# Learned estimates of DFT results for real and hypothetical materials (not first-principles results)

ML-r²SCAN run on Re-doped Pt at 700 K finished: GB segregation free energy = 0.00 eV
ML-r²SCAN run on H-doped Ag at 500 K finished: GB segregation free energy = 0.00 eV
ML-r²SCAN run on La in Al at 550 K finished: GB segregation free energy = -1.81 eV
ML-r²SCAN run on Y-doped Ag at 800 K finished: GB segregation free energy = -0.37 eV
ML-r²SCAN run on F-doped Ti at 500 K finished: GB segregation free energy = -0.19 eV
ML-r²SCAN run on Cl-doped Au at 650 K finished: GB segregation free energy = -0.52 eV
ML-r²SCAN run on Mg-doped Cu at 600 K finished: GB segregation free energy = -0.46 eV
ML-r²SCAN run on chlorine in hexagonal close-packed cobalt at 850 K finished: GB segregation free energy = -1.09 eV
ML-r²SCAN run on Zr-doped Ti at 850 K finished: GB segregation free energy = -0.16 eV
ML-r²SCAN run on C-doped Ir at 850 K finished: GB segregation free energy = -1.16 eV
ML-r²SCAN run on Cu-doped Ti at 500 K finished: GB segregation free energy = -0.40 eV
ML-r²SCAN run on Re-doped W at 800 K finished: GB segregation free energy = -0.54 eV
ML-r²SCAN run on Fe in Ir at 600 K finished: GB segregation free energy = -0.16 eV
ML-r²SCAN run on Si-doped Ni at 900 K finished: GB segregation free energy = -0.38 eV
ML-r²SCAN run on Cl in Al at 750 K finished: GB segregation free energy = -1.40 eV
ML-r²SCAN run on In-doped Al at 500 K finished: GB segregation free energy = -0.51 eV
ML-r²SCAN run on Sb-doped Ag at 650 K finished: GB segregation free energy = -0.16 eV
ML-r²SCAN run on Pb-doped Ir at 800 K finished: GB segregation free energy = -1.28 eV
ML-r²SCAN run on Y-doped Pd at 550 K finished: GB segregation free energy = -0.45 eV
ML-r²SCAN run on Ge-doped Cu at 900 K finished: GB segregation free energy = -0.37 eV
ML-r²SCAN run on P-doped Ru at 850 K finished: GB segregation free energy = -1.39 eV
ML-r²SCAN run on F-doped Ni at 400 K finished: GB segregation free energy = -1.49 eV
ML-r²SCAN run on Sr-doped Ni at 600 K finished: GB segregation free energy = -2.19 eV
ML-r²SCAN run on Na in Al at 900 K finished: GB segregation free energy = -0.76 eV
ML-r²SCAN run on Mg-doped Ni at 500 K finished: GB segregation free energy = -0.58 eV
ML-r²SCAN run on Au in Cu at 700 K finished: GB segregation free energy = -0.32 eV
ML-r²SCAN run on zirconium in hexagonal close-packed cobalt at 500 K finished: GB segregation free energy = -0.91 eV
ML-r²SCAN run on I-doped Cu at 600 K finished: GB segregation free energy = -1.28 eV
ML-r²SCAN run on Zr in Al at 700 K finished: GB segregation free energy = -0.43 eV
ML-r²SCAN run on Ru in Al at 400 K finished: GB segregation free energy = -0.49 eV
ML-r²SCAN run on Se in Ru at 400 K finished: GB segregation free energy = -1.28 eV
ML-r²SCAN run on I-doped Cu at 400 K finished: GB segregation free energy = -1.32 eV